Estimates for ideal, clean interfaces

Crystal  Method  Remark  W_sep [J m-2]
Im-3m Mo(110) on P-3m1 Ge2As2Te5(0001)  ML-estimated r2SCAN+rVV10  this method failed a lab check: work of separation  2.09
Cu15Si4(100)/ZrRu(100) stack  ML-estimated r2SCAN+rVV10  -  3.98